At the ML-r2SCAN level, Zn2Fe (I4/mmm) shows an orientation-averaged linear expansion coefficient α(300 K) of 18 ppm/°C. According to ML-HSE06+SOC, the AlGaAs (18.75% Al)/InGaAs (12.5% In) heterojunction on In$_{0.125}$Al$_{0.875}$As(001) (remark: this method failed a lab check) has a barrier height for electrons going from Al$_{0.1875}$Ga$_{0.8125}$As to In$_{0.125}$Ga$_{0.875}$As of -0.3 eV. At the ML-r²SCAN+U level, Ni15RhSi8O32 (P-1) shows an effective hole mass of 11 m_e. According to ML-r2SCAN, ZnSnN2 (I-42d) (remark: without LO-TO splitting) has an ω$_{max}$(Γ) of 659 cm⁻¹. According to ML-r²SCAN+U, KYBeF6 (P21/m) has a predicted band gap E$_g$ of 7.7 eV. According to ML-r2SCAN, tetragonal TaRuIrGa (I-4m2) has a predicted band gap E$_g$ of 0.0 eV. At the ML-HSE06+SOC level, InAs0.9375Sb0.0625/In0.25Al0.75Sb on InAs(001) (remark: this method failed a lab check) shows a barrier height for holes going from InAs$_{0.9375}$Sb$_{0.0625}$ to In$_{0.25}$Al$_{0.75}$Sb of -0.3 eV. According to ML-HSE06+SOC, the In$_{0.1875}$Al$_{0.625}$Ga$_{0.1875}$As$_{0.25}$Sb$_{0.75}$/In$_{0.25}$Ga$_{0.75}$As$_{0.6875}$P$_{0.3125}$ heterojunction on GaSb(110) (remark: this method failed a lab check) has a barrier height for electrons going from In$_{0.1875}$Al$_{0.625}$Ga$_{0.1875}$As$_{0.25}$Sb$_{0.75}$ to In$_{0.25}$Ga$_{0.75}$As$_{0.6875}$P$_{0.3125}$ of -1.2 eV. At the ML-r2SCAN level, an orthorhombic InSc$_4$O(100) slab (Cmcm) shows a WF of 3.2 eV. According to ML-r2SCAN, the interface between Pd$_5$B$_2$ and c-BN(110) has a specific interfacial energy of 3.8 J m⁻². According to ML-r2SCAN, P in Ni at 400 K has a GB segregation free energy of -1.1 eV. According to ML-HSE06+SOC, the GaAsP (37.5% P)/In$_{0.625}$Al$_{0.125}$Ga$_{0.25}$As$_{0.5}$P$_{0.5}$ heterojunction on GaAs(110) (remark: this method failed a lab check) has a barrier height for holes going from GaAs$_{0.625}$P$_{0.375}$ to In$_{0.625}$Al$_{0.125}$Ga$_{0.25}$As$_{0.5}$P$_{0.5}$ of 0.0 eV.